Approximate values from a learned model for materials that may not exist

* BaSr2O3 (P-3m1): ML-r²SCAN0 ΔHf -2.91 eV/atom
* Tb₃₂Zn₇Si₂₄Pd (#200): ML-DFT-r2SCAN ΔHf -0.75 eV/atom
* Ag3(SO4)F (P-43m): ML-DFT-r2SCAN ΔHf -1.01 eV/atom
* TlBa₂InO₅ (#99): ML-DFT-r2SCAN ΔHf -2.05 eV/atom
* ordered Cs₀.₇₅K₀.₂₅NbP₂O₈ (#2): ML-DFT-HSE06 ΔHf -2.51 eV/atom
* Hf₄₈Si₁₄Ni₇Ge₂Pd (#194): ML-DFT-r2SCAN ΔHf -0.59 eV/atom
* V4CIn (P321): ML-DFT-r2SCAN ΔHf -0.23 eV/atom
* Ca₈Mg₁₇Al₁₂Ag (#113): ML-DFT-r2SCAN ΔHf -0.14 eV/atom
* HfFe2O5 (P2/m): ML-vdW-DF-cx ΔHf -2.22 eV/atom
* HfTi₆Nb₄C₅N₂ (#166): ML-DFT-r2SCAN ΔHf -1.05 eV/atom
* Dy₆Fe₄Ag₂Cl₃₁ (#11): ML-r²SCAN+U ΔHf -1.89 eV/atom
* NbV₅CrO₁₅ (#83): ML-r²SCAN+U ΔHf -2.45 eV/atom